{"formula": "tetragonal Sc4Rh3Cu", "sg": "P4/mmm, No. 123", "xc": "ML-r²SCAN", "estimated energy gap [eV]": 0.00}
{"formula": "orthorhombic AgSe5", "sg": "Cmcm, No. 63", "xc": "ML-rev-vdW-DF2", "estimated energy gap [eV]": 0.00}